Estimated by a model fitted to DFT

We ran estimated HSE06 on Si substituting for Al next to a Sn atom occupying an Al site in alpha-Al2O3 (R-3c) (remark: shallow levels aren't counted) and found that its +2/0 level relative to the VBM is 5.28 eV.
When Re at a site normally held by Ga and Y on the Ga sublattice on neighbouring sites in beta-Ga2O3 (C2/m) is calculated with ML-predicted HSE06 (remark: shallow levels aren't counted), the ε(+3/+2) − E_V is 1.44 eV.